| formula | symmetry | functional | result |
|---|---|---|---|
| SbO₅P | P2₁2₁2₁, #19 | ML-HSEsol | predicted least direct gap 4.68 eV |
| GaIrBa | Pnma, #62 | ML-r2SCAN | Young's modulus 51 GPa |